Estimated by a model fitted to DFT

monoclinic ZrO2, Sr on Zr's site next to Te on O's site; ML-predicted HSE06; binding energy when E_F lies at the conduction band's bottom: 0.58 eV
SiGe, ordered as zinc blende (the real alloy is random), nearest-neighbor pair of a Ge vacancy and Nb at a Si site; ML-predicted HSE06; binding energy associated with Nb_Si(0) + v_Ge(-2) → Nb_Si–v_Ge(-2): 1.97 eV
silicon, nearest-neighbour configuration of the Si interstitial and P on the Si sublattice; ML-predicted HSE06; reaction energy gain for P_Si(+1) + Si_i(+2) → P_Si–Si_i(+3): -0.72 eV
crystalline InGaZnO4, with Ga and Zn ordered in rows, Al_In substitutional defect directly beside N at a site normally held by O; ML-predicted HSE06 (remark: shallow levels aren't counted); transition level above valence band (0/-1): 2.19 eV